# Output of a DFT surrogate

ML-r2SCAN+rVV10 predicts that the GaCoTe5Ru3(102) surface [I-4, tetragonal] has a specific surface energy of 0.97 J/m^2.